Estimates for ideal, clean interfaces

{"compound": "In(101) [I4/mmm]/NiSb₂(110) [Pnnm] stack", "method": "surrogate r2SCAN+rVV10", "separation work [J m⁻²]": 1.5}
{"compound": "WC(10-10) [P-6m2]/LaGa₂(10-11) [P6/mmm] stack", "method": "surrogate r2SCAN+rVV10", "separation work [J m⁻²]": 2.8}
{"compound": "SrCO₃(001) [Pnma]/RbHoSe₂(10-14) [R-3m] stack", "method": "surrogate r2SCAN+rVV10", "separation work [J m⁻²]": 0.5}
{"compound": "Pm-3m SrZrO3(100) on Pnnm RuSb2(010)", "method": "surrogate r2SCAN+rVV10", "separation work [J m⁻²]": 0.6}
{"compound": "Ir(110) [Fm-3m]/LaGaO₃(001) [Pnma] stack", "method": "surrogate r2SCAN+rVV10", "remark": "this method failed a lab check: work of separation", "separation work [J m⁻²]": 2.2}
{"compound": "Fm-3m Co(111) on R-3m Sr2NI(10-14)", "method": "surrogate r2SCAN+rVV10", "remark": "this method failed a lab check: work of separation", "separation work [J m⁻²]": 0.9}
{"compound": "CuSe₂(101) [Pnnm]/Cd(0001) [P6₃/mmc] stack", "method": "surrogate r2SCAN+rVV10", "separation work [J m⁻²]": 0.8}
{"compound": "In(101)/V-terminated V₂AlC(0001) (211 MAX type) interface", "method": "surrogate r2SCAN+rVV10", "remark": "this method has passed no lab check, and failed one on pairs that react", "ideal work of separation (W_sep) [J m⁻²]": 3.1}
{"compound": "NaCl(110) [Fm-3m]/BN(0001) [P6₃/mmc] stack", "method": "surrogate r2SCAN+rVV10", "separation work [J m⁻²]": 0.2}
{"compound": "TiAlN₂(001) [P4/mmm] [rock salt (100)]/V₂B₃(111) [Cmcm] stack", "method": "surrogate r2SCAN+rVV10", "separation work [J m⁻²]": 3.2}
{"compound": "NbAs(001) [I4₁md]/ScAs(100) [Fm-3m] stack", "method": "surrogate r2SCAN+rVV10", "separation work [J m⁻²]": 2.8}
{"compound": "I4/mcm Ta5Ge3(110) on Fm-3m Ag(110)", "method": "surrogate r2SCAN+rVV10", "separation work [J m⁻²]": 2.5}
{"compound": "LaPt₂(110) [Fd-3m]/HoMg(100) [Pm-3m] stack", "method": "surrogate r2SCAN+rVV10", "separation work [J m⁻²]": 3.2}
{"compound": "Fm-3m NbC(100) on Cmcm SrSn(111)", "method": "surrogate r2SCAN+rVV10", "separation work [J m⁻²]": 1}
{"compound": "Sr₂Nb₂O₇(010) [Cmc2₁]/WSe₂(0001) [P6₃/mmc] stack", "method": "surrogate r2SCAN+rVV10", "separation work [J m⁻²]": 0.3}
{"compound": "Fm-3m Al(111) on Pm-3m ThRh3(100)", "method": "surrogate r2SCAN+rVV10", "separation work [J m⁻²]": 5.5}
{"compound": "Pd(100) [Fm-3m]/RbHoS₂(11-20) [R-3m] stack", "method": "surrogate r2SCAN+rVV10", "remark": "this method failed a lab check: work of separation", "separation work [J m⁻²]": 1.6}
{"compound": "Sb(0001) on Mo-ended MoB2(0001) (rhombohedral MoB2 structure)", "method": "surrogate r2SCAN+rVV10", "remark": "this method has passed no lab check, and failed one on pairs that react", "ideal work of separation (W_sep) [J m⁻²]": 2}
{"compound": "Fm-3m InTe(100) on I4/mcm V5Si3(100)", "method": "surrogate r2SCAN+rVV10", "separation work [J m⁻²]": 2.2}
{"compound": "F-43m BN(110) on R-3m CuGaO2(01-12)", "method": "surrogate r2SCAN+rVV10", "separation work [J m⁻²]": 0.6}
{"compound": "ZrC(100) [Fm-3m]/Ti₃Se₄(10-10) [P6₃/m] stack", "method": "surrogate r2SCAN+rVV10", "separation work [J m⁻²]": 1.5}
{"compound": "ZrRu(100) [Pm-3m]/Be(10-10) [P6₃/mmc] stack", "method": "surrogate r2SCAN+rVV10", "separation work [J m⁻²]": 4.8}
{"compound": "Pbcn Mo2C(010) on Fm-3m LaMg3(111)", "method": "surrogate r2SCAN+rVV10", "separation work [J m⁻²]": 3.7}
{"compound": "Fm-3m CoSi2(111) on R-3m Ca2Pt3O8(0001)", "method": "surrogate r2SCAN+rVV10", "remark": "this method failed a lab check: work of separation", "separation work [J m⁻²]": 0.9}